# Machine-learning estimates for known or invented materials

[ML-r2SCAN] Ba2PdHfO6 (space group No. 225): m_h = 3.15 m₀
[ML-r2SCAN] Ca2LaYO5 (space group No. 17): electronic dielectric constant = 4.01
[ML-r2SCAN0] K6Ho8O12(O2)3 (space group No. 14): electronic dielectric constant = 2.92
[ML-r2SCAN] ThNiPd2 (space group No. 65): shear modulus = 52 GPa
[ML-r2SCAN on a learned potential's paths] La3FeAlSe7 (space group No. 173), migration of the Se vacancy, ion charge: -2, path: the easiest: E_mig = 0.81 eV
[ML-r2SCAN] Zr3Co (space group No. 62): ω_p = 2.02 eV
[ML-HSE06] YCu2ScO2Te2 (space group P-1): estimated E_gap = 1.58 eV
[ML-r2SCAN] La2NdAl6Si2Ag2 (space group No. 99): bulk modulus B_0 = 82 GPa
[ML-HSE06] C5H10N2O2 (space group No. 14), (010) face, from the bulk band edges: ionization energy = 6.53 eV
[ML-r2SCAN] Ru2B3 on an AlN(10-10) substrate: specific interfacial energy = 2.22 J/m2
[ML-r2SCAN+rVV10] K6Cl4O (space group No. 167): E_form = -2.00 eV/atom
[ML-r2SCAN] Na2Ac5Ag3Mg2Hg2S14 (space group No. 12), (711) face: ionization energy = 5.00 eV
[ML-PBEsol] Pd3Hg4 (space group P4/mmm): bulk modulus B_0 = 119 GPa
[ML-r2SCAN+rVV10 with HSE06 band edges] rhombohedral Ba2BiSbO6(10-14)/orthorhombic SiS2(100) interface: valence band offset E_v(film) − E_v(substrate) = 1.49 eV
[ML-r2SCAN with HSE06 band edges] ScB2 on an AlGaSb2(001) substrate (remark: this method failed a lab check): n-SBH = 0.44 eV
[ML-DD-RSH-CAM] Ba8Al10O5(BO3)12 (space group No. 2), F substituting for O (remark: further charges may be stable): transition level ε(0/-) measured from the VBM = 7.45 eV